Approximate values: calculated results with some random noise added.

The approximate r2SCAN+rVV10 with HSE06 band edges result for the conduction offset (film less substrate) of TiO₂(100) (P4₂/mnm) covered by orthorhombic InBr(010) is 0.81 eV.
With exchange and correlation described by approximate HSE06 hybrid DFT, the binding energy (positive if they attract) (between neutral defects) for a pair made of Al substituting for Ga and C substituting for N (AlGa–CN) in wurtzite gallium nitride (No. 186) is about 0.48 eV.
For reference, the approximate r2SCAN+rVV10 work of separation for Pnma GeS(100) on P312 SrGeTeO6(11-22) is 0.84 J/m².
In this work, the valence offset (film less substrate) for triclinic Te₃SeO₈(001) covered by hexagonal GaS(0001) at the approximate r2SCAN+rVV10 with HSE06 band edges level is about 0.69 eV.
Within approximate HSE06 hybrid DFT, the migration barrier (in all three dimensions) for interstitial N diffusion in ordered Si₀.₅Ge₀.₅ (No. 216, ordered zinc-blende, 1- charge state) comes to 1.64 eV.
Here the upper bound on the migration barrier (within the (1 0 0) plane) for interstitial Hf diffusion in alumina (Al₂O₃) (No. 12, θ-phase, 4+ charge state) (remark: The lowest form distorts the whole of the smaller supercell, so paths through it had only the larger one's lighter search; In r2SCAN a form with the displaced host atom further from the guest, or the host further rearranged, lies up to 0.3 eV below the lowest compact form) is given by approximate r2SCAN meta-GGA as about 2.95 eV.
Question: For a pair made of Ca substituting for Ga and Ge substituting for Ga (CaGa–GeGa) in wurtzite gallium nitride (No. 186), what is the binding energy (positive if they attract) (between neutral defects) in approximate HSE06 hybrid DFT? Answer: about 3.37 eV.
Turning to a pair made of La substituting for Hf and an interstitial H atom (La_Hf–Hᵢ) in baddeleyite-type hafnium oxide, the approximate HSE06 hybrid DFT transition level above valence band (0/-2) amounts to about 4.21 eV.
If approximate HSE06 hybrid DFT is used for a pair made of B substituting for Si and B substituting for Si (BSi–BSi) in zincblende Si₀.₅Ge₀.₅ (an ordered alloy) (remark: B_Si–B_Si(-2) can rearrange into a lower defect; B_Si(-1) can rearrange into a lower defect), the resulting binding energy (positive if they attract) (between neutral defects) is -0.42 eV.
Within approximate r2SCAN (Ansatz, on VASP's structure, k points: 4), the shift of the electron barrier for As in a void of the film (site 1, with 1 Ti, 3 Ge and 4 Si as neighbours) at a contact of amorphous Ti0.50(Si,Ge)0.50 on Si0.5Ge0.5, sample 14 comes to about -0.01 eV.
Result for a pair made of Ga substituting for Hf and an O vacancy (GaHf–VO) in ordered Hf₀.₅Zr₀.₅O₂ (No. 7, an ordered alloy), approximate HSE06 hybrid DFT level, transition level above valence band (+2/+1): 1.2 eV.
In the approximate HSE06 hybrid DFT description of a pair made of Se substituting for As and an As vacancy (SeAs–VAs) in zincblende gallium arsenide (No. 216) (remark: Se_As–v_As can rearrange into a lower defect), the metastable transition level below conduction band (+2/+1) is about 0.71 eV.
The approximate HSE06 hybrid DFT partition energy (inside Ge less inside Si) for boron substituted for germanium or silicon at the interface of Ge grown on Si(111) (1.95×10¹⁴ per cm²) is -0.75 eV.
Turning to Ge(110) with a RhSb overlayer (remark: this method failed its lab check), the approximate r2SCAN with HSE06 band edges hole barrier amounts to about 0.39 eV.
Within approximate r2SCAN meta-GGA, the metastable transition level above valence band (-1/-2) for a pair made of Ca substituting for Hf and Si substituting for Hf (CaHf–SiHf) in monoclinic hafnium oxide comes to 0.69 eV.
